The following values are all machine-learning estimates of the named functional's results, rather than calculations or measurements. Some random noise has been added.

For the E_bind for neutral defects (isolated defects minus complex) of the S_i–Nb_i complex in GaSb-I, ML-estimated HSE06 hybrid DFT yields 1.0 eV.
The short answer is that the ML-estimated HSE06 hybrid DFT binding energy (positive if they attract) (between neutral defects) for interstitial Cu next to interstitial Ti in bixbyite In2O3 (Ia-3) is 0.38 eV.
The binding energy E$_{b}$ (neutral defects, energy released on pairing) that ML-estimated HSE06 hybrid DFT assigns to a $\mathrm{V_{O}}$-$\mathrm{Ni_{Ti}}$ pair in anatase TiO$_{2}$ (I4$_{1}$/amd, no. 141) is about 3.7 eV.
In the case of the Cr_i–Cu_Al pair in alpha-Al2O3, the pairing energy (neutral pair from neutral constituents, positive = bound) from ML-estimated HSE06 hybrid DFT is 7.0 eV.
With the ML-estimated HSE06 hybrid DFT functional, the pair binding energy for neutral pair from neutral constituents (positive means attraction) for the Sc_Ga-Cl_i complex in GaP (gallium phosphide) works out to 1.4 eV.
The ML-estimated HSE06 hybrid DFT prediction for the binding energy (positive if they attract) (between neutral defects) of an interstitial titanium atom neighboring a gold atom occupying a gallium lattice site (Tiᵢ–Au_Ga) in CuAu-I ordered In₀.₅Ga₀.₅As (P4̄m2, ordered alloy structure) is 1.82 eV.
[ML-estimated HSE06 hybrid DFT] The binding energy (isolated defects minus complex) for neutral defects for the Na<sub>i</sub>–Au<sub>i</sub> complex in 2H-WS<sub>2</sub> (P6<sub>3</sub>/mmc) is 0.8 eV.
At the ML-estimated HSE06 hybrid DFT level, the Eb for neutral defects (isolated defects minus complex) for a defect pair of the zinc vacancy and a tantalum substitutional on zinc in B4 ZnO is 4.1 eV.
ML-estimated HSE06 hybrid DFT | a palladium–scandium defect pair (Pd_W–Sc_i) in 2H-WSe2 | binding energy of the complex (neutral defects, isolated defects minus complex) | about 1.9 eV
